Neural-network predictions for real and hypothetical materials.

Calculations on glassy Si0.89Mg0.11O1.569N0.214 with ML-r2SCAN+rVV10 (remark: a learned potential made the glass) yield an energy of formation from the elements of -2.69 eV/atom.

Calculations on PrSn2In (No. 225) with ML-PBEsol (remark: 4f levels left out) yield a predicted band gap Eg of 0.00 eV.

Calculations on Mg2CdF6 (No. 12) with ML-HSE06 yield a predicted band gap Eg of 7.00 eV.

With ML-r2SCAN+rVV10 with HSE06 band edges, we obtain for Cu(111) on LiGaO2(010) (β-NaFeO2 structure) an n-type Schottky barrier height of 1.77 eV.